titanium rhodium aluminum silicide (Ti4Rh6AlSi) (space group P-3m1, #164) by ML-r2SCAN meta-GGA → incompressibility 213 GPa
Cu(Au) alloy at 700 K by ML-r2SCAN meta-GGA → free energy change per solute atom on segregation from the bulk to grain boundaries -0.32 eV
Ni(In) alloy at 900 K by ML-r2SCAN meta-GGA → free energy change per solute atom on segregation from the bulk to grain boundaries -0.72 eV
potassium beryllium zinc phosphide (K3Be2ZnP3) (space group Cmcm, #63) by ML-r2SCAN meta-GGA → predicted electronic band gap 1.62 eV
β-Al1.25Ga0.75O3/β-Al1.5Ga0.5O3 on β-Ga2O3(010) by an ML model of a dielectric-dependent hybrid+SOC (remark: this method failed a lab check) → electron barrier from the first layer into the second layer 0.18 eV
Pt(001) on Sc2O3(110) (bixbyite structure) by ML-r2SCAN+rVV10 with HSE06 band edges → Schottky barrier to the conduction band 3.01 eV
Y4InTe3 (space group I4/mmm) by ML-r2SCAN+rVV10 → E_form -1.38 eV/atom
rubidium nickel vanadium oxide (Rb2NiV2O7) (space group P-42_1m, #113) by ML-r2SCAN+U → shear modulus G 17.6 GPa
amorphous Ti45Zr55 by ML-r2SCAN meta-GGA (remark: a learned potential made the glass; the modulus is about 15% above a fully relaxed glass's) → Young's modulus 69 GPa
intermetallic OsCo2Ga4 (space group R-3m, #166), neutral v(Os), Os-rich regime by ML-r2SCAN meta-GGA → formation energy 0.15 eV
Cmcm CrB(010) on F-43m AlSb(110) by ML-r2SCAN+rVV10 with HSE06 band edges (remark: this method failed a lab check) → Schottky barrier to the conduction band 0.99 eV
amorphous Al2O3 with a largely disordered Al3Cu overlayer by ML-r2SCAN meta-GGA (remark: a learned potential made the glass) → work of separation with slabs frozen at the interface geometry 1.80 J/m²
Sr5Fe2Cu4S2O8 (space group P4/nmm, #129) by ML-r2SCAN+U → effective mass of a hole (m*h) 1.05 m_e
rhombohedral BaSnF6(01-12) on a monoclinic Ba3P14(010) substrate by ML-r2SCAN+rVV10 with HSE06 band edges → hole barrier from the film into the substrate -5.46 eV
amorphous Sb23Se66Sn11 by ML-r2SCAN with HSE06's shift (remark: a learned potential made the glass; this method failed a lab check) → predicted E_Tauc 1.17 eV
amorphous SiO2/HfO2 stack with an oxide layer whose cations are 75% calcium and 25% praseodymium by ML-r2SCAN meta-GGA (remark: a learned potential made the glass; this method failed a lab check; the HfO2 is largely crystalline) → ΔVth -0.824 V
intermetallic Sc3Pd2Al (space group P4/mmm, #123) by ML-r2SCAN meta-GGA → incompressibility 104 GPa
amorphous Y43Al36Te21 oxide by ML-r2SCAN+rVV10 (remark: a learned potential made the glass) → formation energy E_f -3.04 eV/atom
CaRh2Ga3 (space group P6/mmm), neutral Ga vacancy, Ga-rich by ML-r2SCAN meta-GGA → formation energy 1.81 eV
amorphous La56Te34Ti10 oxynitride with 20% N by ML-r2SCAN meta-GGA (remark: a learned potential made the glass) → energy of formation -2.43 eV/atom
titanium chromium carbide (Ti3CrC4) (space group I4/mmm, #139), (1 0 3) facet by ML-r2SCAN meta-GGA → E_vac − EF 4.08 eV
AmO (space group Fm-3m) by ML-r2SCAN meta-GGA → predicted electronic band gap 0.00 eV
ZrHf3 (space group Cmcm), (001) surface by ML-r2SCAN meta-GGA → E_vac − EF 4.27 eV
(0 1 0)-oriented Ba6Ge3N4 surface (space group Ccce, #68) by ML-DFT (PBEsol) → γ_surf 0.45 J/m²
(1 1 1)-oriented BiCuPo surface (space group C2/m, #12) by an ML model of the study of adsorption in HSE06+D4 (starting from r2SCAN's structures) → nitrogen adsorption energy E_ads at the HSE06-D4 level 1.76 eV
hafnium platinum vanadium antimonide (Hf2Pt2VSb) (space group I-42d, #122), (1 0 1) facet by ML-r2SCAN meta-GGA → γ_surf 1.90 J/m²
LaAl0.25Sc0.75O3–BaZr0.5Ge0.5O3 heterointerface (substrate: BaSnO3(001)) by an ML model of a dielectric-dependent hybrid+SOC (remark: this method failed a lab check) → hole barrier from the first layer into the second layer 0.20 eV
MgIn on CdTe(001) by ML-r2SCAN meta-GGA → specific interface energy γi -0.15 J/m²
monolayer h-BN on Tl(0001) by ML-r2SCAN+rVV10 with HSE06 band edges (remark: this method failed a lab check) → Schottky barrier to the conduction band 2.17 eV
V3Zn3C (space group Fd-3m) by ML-r2SCAN meta-GGA → Drude plasma energy ħΩ_p 1.56 eV
Y8GeAs3Se4 (space group R-3m) by ML-r2SCAN+rVV10 → Drude plasma energy ħΩ_p 4.34 eV
amorphous Se29Te71 by ML-HSE06 hybrid DFT (remark: a learned potential made the glass) → predicted electronic gap not counting tail states 1.23 eV